Learned estimates of DFT results for possibly hypothetical materials.

[ML-r²SCAN+rVV10 shifted to the HSE06 gap] C₄H₁₀SeZn (P2₁/c): birefringence at a wavelength of 589 nm = 0.06
[ML-r²SCAN shifted to the HSE06 gap] F8 Pd2 Sn1 (C2/m): birefringence at a wavelength of 589 nm = 0.21
[ML-r²SCAN+rVV10 shifted to the HSE06 gap] C₈H₈HgN₄S₂ (Fdd2): birefringence at a wavelength of 589 nm = 0.25
[ML-r²SCAN+rVV10 shifted to the HSE06 gap] Zr3Zn2S8 (C2/m): birefringence at a wavelength of 589 nm = 0.4